Approximate values: calculated results with some random noise added.

At the approximate DFT (r2SCAN) level, the valence band offset ΔEv (positive if lower in InP) for the interface of In0.5Ga0.5As on InP(001) is about 0.3 eV.
Result for the In0.25Ga0.75N/GaN(0001) heterojunction, approximate hybrid DFT (HSE06) level, valence band offset ΔEv (positive if lower in GaN): 0.30 eV.
Applied to the In0.5Al0.5As/In0.5Ga0.5As(001) heterojunction, approximate hybrid DFT (HSE06) gives the valence band offset ΔEv (positive if lower in In0.5Ga0.5As) as -0.25 eV.
Going by approximate hybrid DFT (HSE06), the valence band offset ΔEv (positive if lower in GaN) for the Al0.25Ga0.75N/GaN(0001) heterojunction should be about -0.32 eV.
For the valence band offset ΔEv (positive if lower in GaAs) of the In0.5Ga0.5P/GaAs(001) heterojunction, approximate DFT (r2SCAN) yields 0.0 eV.
The valence band offset ΔEv (positive if lower in Ge) that approximate hybrid DFT (HSE06) assigns to the GaAs/Ge(110) heterointerface is -0.55 eV.
Approximate DFT (r2SCAN) puts the valence band offset ΔEv (positive if lower in GaAs) for the Al0.25Ga0.75As/GaAs(001) heterojunction at -0.19 eV.
For the valence band offset ΔEv (positive if lower in Si) of the GaP/Si(001) heterointerface, approximate DFT (r2SCAN) yields -0.8 eV.
The entry for the interface of Al0.25Ga0.75As on GaAs(001) records the approximate hybrid DFT (HSE06) valence band offset ΔEv (positive if lower in GaAs) as -0.20 eV.
Within approximate DFT (r2SCAN), the valence band offset ΔEv (positive if lower in Si) for the Si0.75Ge0.25/Si(110) heterointerface (remark: the alloy is an ordered stand-in) comes to 0.1 eV.
For a system consisting of the In0.5Al0.5As/In0.5Ga0.5As(001) heterojunction, the approximate hybrid DFT (HSE06) valence band offset ΔEv (positive if lower in In0.5Ga0.5As) is -0.31 eV.
The value we adopt for the approximate hybrid DFT (HSE06) valence band offset ΔEv (positive if lower in GaAs) of the interface of In0.5Ga0.5P on GaAs(001) is -0.15 eV.
Note that the approximate DFT (r2SCAN) valence band offset ΔEv (positive if lower in In0.5Ga0.5As) for the In0.5Al0.5As/In0.5Ga0.5As(001) heterojunction is 0.01 eV.
Applied to the Al0.25Ga0.75As/GaAs(001) heterojunction, approximate DFT (r2SCAN) gives the valence band offset ΔEv (positive if lower in GaAs) as about -0.18 eV.
Approximate hybrid DFT (HSE06) predicts the valence band offset ΔEv (positive if lower in GaN) for the Al0.25Ga0.75N/GaN(0001) heterojunction to be -0.18 eV.
If approximate hybrid DFT (HSE06) is used for the In0.5Ga0.5P/GaAs(001) heterojunction, the resulting valence band offset ΔEv (positive if lower in GaAs) is about -0.11 eV.
